Q: What does ML-r²SCAN give for Li3Gd2CuTe2S3 in P2_1/c?
A: The bulk modulus K is 48.9 GPa.

Task: estimate the ML-r²SCAN result for In2W2O7 in C2/c.
Answer: bulk modulus K 64 GPa

Q: What does ML-HSE give for Mg24BeZn7O32 in I-4m2?
A: The optical dielectric constant is 3.17.

Task: estimate the ML-HSE result for NiF2 in P42/mnm.
Answer: optical dielectric constant 2.44